Take the ML-estimated formation energy of ThRuO4 to be -2.7 eV atom⁻¹.